This document contains no calculations or measurements, only machine-learned estimates of what each named method would give. Some random noise has been added.

Method: ML-estimated r²SCAN; property: relaxed adhesion energy (work per area to split the interface, minimized over which surface keeps the impurity); structure: the osmium(0001)-on-titanium dioxide (100) (rutile type) interface carrying oxygen at an areal density of 3.0 nm^-2 (remark: not checked against measurements); value: about 0.6 J m⁻².
Going by ML-estimated r²SCAN, the relaxed work of adhesion for an interface holding boron impurities at 4.5e14 cm⁻² between cobalt(0001) and N-terminated δ-MoN-structured molybdenum mononitride (11-20) (remark: not checked against measurements) should be 3.26 J m⁻².
Estimated work of separation (relaxed separated slabs minus the joined interface, per unit area, with the impurity on its preferred side) for lead(111) in contact with rutile-structured magnesium fluoride (110) across an interface containing 5.1 atoms of oxygen per square nanometre (remark: this method failed a lab check: a work of adhesion's change between two substrates) (ML-estimated r2SCAN+rVV10): about 0.67 J m⁻².
What does ML-estimated r²SCAN give for the relaxed interfacial work of separation of a film of titanium aluminide (101) on olivine-structured beryllium aluminate (101) with 0.62 ML of boron at the interface (remark: not checked against measurements)? 1.20 J m⁻².
We consider a film of tin(100) on W5Si3-structured pentamolybdenum trisilicide (101) with a sheet density of 4.8e14 titanium atoms per cm² at the interface (remark: not checked against measurements), for which the ML-estimated r²SCAN work of adhesion (energy per area to part the interface into relaxed surfaces, leaving the impurity where the energy is lower) is 2.3 J m⁻².
For a layer of platinum(001) on a substrate of silica(101) (α-cristobalite type) with hydrogen impurities at 1.4e15 cm⁻² sandwiched between them (remark: not checked against measurements), ML-estimated r²SCAN gives the work of separation (relaxed, with the impurity staying on whichever surface gives the lower energy) as about 0.1 J m⁻².
For the tungsten(110)/gallium oxide (100) (β-gallia type) boundary decorated with hydrogen at 8.5 atoms per nm² (remark: not checked against measurements), we find the ML-estimated r²SCAN relaxed work of separation (cost per unit area of detaching the film, with the impurity on the more favourable face) to be 0.3 J m⁻².
The ML-estimated r²SCAN result for the interfacial work of separation (both surfaces relaxed, impurity retained by the one that binds it more strongly) of the lanthanum(001)/β-YF3-structured yttrium fluoride (010) boundary decorated with nitrogen at a coverage of 1.83 ML (remark: not checked against measurements) is 1.46 J m⁻².
Property: work of separation (relaxed, with the impurity staying on whichever surface gives the lower energy); system: the cobalt(0001)/spinel-structured magnesium gallate (001) interface with hydrogen at 1/2 monolayer coverage (remark: this method failed a lab check: a work of adhesion's change between two substrates); ML-estimated r2SCAN+rVV10 value: about 0.42 J m⁻².
For reference, the ML-estimated r2SCAN+rVV10 relaxed film-substrate work of separation for rutile-structured iridium oxide (110) coated with nickel(111), with 1.4e15 chromium atoms per square centimetre at the boundary (remark: this method has passed no lab check, and failed one on pairs that react) is 5.0 J m⁻².
What does ML-estimated r2SCAN+rVV10 give for the work of adhesion (energy per area to part the interface into relaxed surfaces, leaving the impurity where the energy is lower) of the niobium(110)/TiAl-terminated antiperovskite-structured Ti3AlN(111) boundary decorated with hydrogen impurities at 4.0e14 cm⁻² (remark: this method has passed no lab check, and failed one on pairs that react)? about 4.1 J m⁻².
As for molybdenum(110)/N-terminated ε-Fe2N-structured ditantalum nitride (11-21) with a sheet density of 9.8e14 boron atoms per cm² between film and substrate (remark: not checked against measurements), the relaxed film-substrate work of separation with ML-estimated r²SCAN comes out at 2.5 J m⁻².
The ML-estimated r2SCAN+rVV10 data give the relaxed separation work for an overlayer of thallium(0001) on antifluorite-structured sodium oxide (111) with an amount of oxygen equivalent to 0.33 ML at the buried interface (remark: this method failed a lab check: a work of adhesion's change between two substrates) as 0.55 J m⁻².
Going by ML-estimated r²SCAN, the work of separation after relaxation for gold(001) in contact with CrB-structured tantalum monoboride (101) across an interface containing 11.4 atoms/nm² of hydrogen (remark: not checked against measurements) should be 1.14 J m⁻².
The entry for the copper(001)/B-terminated aluminium diboride-structured titanium diboride (0001) boundary decorated with 12.6 atoms/nm² of chlorine (remark: not checked against measurements) records the ML-estimated r²SCAN work of separation as 0.71 J m⁻².
